an ML model of the study of a defect (r2SCAN+rVV10, against HSE06's band edges) predicts that a hydrogen interstitial defect in Ag2 Al1 Sc1 Se4 (Pmn2_1) (remark: further charges may be stable) has a ΔEf of the defect at midgap under optimal growth conditions for its formation of 1.63 eV. ML-r2SCAN with HSE06 band edges predicts that interstitial barium in Ba1 Ca3 Ge2 (Pmc2_1) (in the growth that favours it most) (remark: further charges may be stable) has an E_form (EF at midgap) of 2.63 eV.